Estimates for ideal, clean interfaces

When cubic LaPd3(100) on an orthorhombic Sr2Sn(001) substrate is calculated with estimated r2SCAN+rVV10 (remark: this method failed a lab check: work of separation), the work of separation is 2.21 J/m².

When CsCl-type TbZn(111) on a tetragonal TiGa3(101) substrate is calculated with estimated r2SCAN+rVV10, the work of separation is 2.93 J/m².

When Pm-3m YbIn(111) on Pm-3m TiRu(100) is calculated with estimated r2SCAN+rVV10, the work of separation is 3.45 J/m².

We ran estimated r2SCAN+rVV10 on cubic YPd3(100) on an AlB2-type ThNi2(0001) substrate and found that its work of separation is 3.51 J/m².

We ran estimated r2SCAN+rVV10 on bcc W(110) on an α-V3S(110) substrate and found that its work of separation is 4.22 J/m².

We ran estimated r2SCAN+rVV10 on orthorhombic RuB2(001) on a rhombohedral LiCoO2(10-14) substrate (remark: this method failed a lab check: work of separation) and found that its work of separation is 2.44 J/m².

We ran estimated r2SCAN+rVV10 on rock-salt ThP(100) on an A15 Nb3Te(100) substrate and found that its work of separation is 2.25 J/m².

When rhombohedral NaInS2(10-14) on a fluorite CaF2(110) substrate is calculated with estimated r2SCAN+rVV10, the work of separation is 0.72 J/m².

We ran estimated r2SCAN+rVV10 on delafossite PtCoO2(0001) on a tetragonal MnPd(110) substrate and found that its work of separation is 4.99 J/m².

We ran estimated r2SCAN+rVV10 on γ′-Cu3Al(100) on a hexagonal K3Sb(0001) substrate (remark: this method failed a lab check: work of separation) and found that its work of separation is 0.68 J/m².

When CrB-type TaB(001) on a cubic LaMg(100) substrate is calculated with estimated r2SCAN+rVV10, the work of separation is 2.68 J/m².

We ran estimated r2SCAN+rVV10 on orthorhombic PdGe(101) on a cubic Na2Se(111) substrate (remark: this method failed a lab check: work of separation) and found that its work of separation is 0.52 J/m².

When Pa-3 PdAs2(110) on Pm-3m RuAl(110) is calculated with estimated r2SCAN+rVV10, the work of separation is 2.85 J/m².

We ran estimated r2SCAN+rVV10 on Pm-3m KTaO3(100) on F-43m ZnS(110) and found that its work of separation is 0.4 J/m².

When cubic Yb(111) on a post-perovskite CaPtO3(010) substrate is calculated with estimated r2SCAN+rVV10 (remark: this method failed a lab check: work of separation), the work of separation is 5.26 J/m².

We ran estimated r2SCAN+rVV10 on F-43m GaAs(100) on P4/nmm PrOBr(001) and found that its work of separation is 0.44 J/m².

We ran estimated r2SCAN+rVV10 on hexagonal Ti(0001) on a β-WP2(021) substrate and found that its work of separation is 4.37 J/m².

We ran estimated r2SCAN+rVV10 on hexagonal PbI2(0001) [4H polytype] on a rhombohedral RbLuSe2(10-14) substrate and found that its work of separation is 0.23 J/m².

We ran estimated r2SCAN+rVV10 on Be(0001) on Co2Si-type Ni2Si(210) (remark: this method has passed no lab check, and failed one on pairs that react) and found that its work of separation is 3.78 J/m².

When orthorhombic HfSi2(021) on a cubic Ge(111) substrate is calculated with estimated r2SCAN+rVV10 (remark: this method failed a lab check: work of separation), the work of separation is 1.74 J/m².

When hexagonal AuSn(10-10) on a cubic AlP(100) substrate is calculated with estimated r2SCAN+rVV10 (remark: this method failed a lab check: work of separation), the work of separation is 1.54 J/m².

We ran estimated r2SCAN+rVV10 on Ce(111) on rock salt-type LiF(001) (remark: this method failed a lab check: a work of adhesion's change between two substrates) and found that its work of separation is 0.49 J/m².

We ran estimated r2SCAN+rVV10 on orthorhombic BaBr2(100) on an orthorhombic Cs2P3(001) substrate and found that its work of separation is 0.25 J/m².

When Ce(111) on TiSi2(010) (C49 type) is calculated with estimated r2SCAN+rVV10 (remark: this method has passed no lab check, and failed one on pairs that react), the work of separation is 2.75 J/m².

When TiSi2(010) (Cmcm) on a hexagonal TaSi2(10-11) substrate is calculated with estimated r2SCAN+rVV10, the work of separation is 3.56 J/m².

We ran estimated r2SCAN+rVV10 on hexagonal Zr5Al3C(10-10) on an orthorhombic Sr3Sn2O7(100) substrate (remark: this method failed a lab check: work of separation) and found that its work of separation is 1.35 J/m².

We ran estimated r2SCAN+rVV10 on Ir(111) on HfO2(001) (tetragonal zirconia type) (remark: this method failed a lab check: a work of adhesion's change between two substrates) and found that its work of separation is 1.46 J/m².

When P63/mmc Sr(10-11) on P63/mmc SrAgP(0001) is calculated with estimated r2SCAN+rVV10 (remark: this method failed a lab check: work of separation), the work of separation is 1.69 J/m².

We ran estimated r2SCAN+rVV10 on tetragonal Ba3TiS5(001) on a tetragonal BiOF(001) substrate and found that its work of separation is 0.68 J/m².

When Sr(111) on HfO2(110) (polar orthorhombic hafnia type) is calculated with estimated r2SCAN+rVV10 (remark: this method failed a lab check: a work of adhesion's change between two substrates), the work of separation is 1.46 J/m².

When hexagonal Zr(10-10) on an orthorhombic Si2N2O(110) substrate is calculated with estimated r2SCAN+rVV10 (remark: this method failed a lab check: work of separation), the work of separation is 3.14 J/m².

We ran estimated r2SCAN+rVV10 on monoclinic ZnV2O6(201) on an orthorhombic BaZnOS(010) substrate and found that its work of separation is 0.66 J/m².